Surrogate-model predictions

wurtzite aluminium nitride, nearest-neighbor Hᵢ–Sn(Al) pair | estimated HSE06 hybrid DFT | E_bind (Fermi level in the middle of the gap, > 0 is attractive) 0.21 eV
β-gallia, pair made of vanadium at an interstitial site and the Ga self-interstitial | estimated HSE06 hybrid DFT | E_bind (Gaᵢ (q = +3) + vanadiumᵢ (q = +3) -> (Gaᵢ–vanadiumᵢ) (q = +6), > 0 is attractive) -1.92 eV
theta-Al2O3 in C2/m, C on O's site next to La on Al's site | ML-HSE06 hybrid DFT | E_bind (C(O) (q = -2) + La(Al) (q = 0) -> (C(O)–La(Al)) (q = -2), > 0 is attractive) 0.4 eV
alpha-quartz germanium oxide, nearest-neighbor Lu(Ge)–La(Ge) pair | ML-HSE06 hybrid DFT | E_bind (La(Ge) (q = 0) + Lu(Ge) (q = -1) -> (La(Ge)–Lu(Ge)) (q = -1), > 0 is attractive) 0.81 eV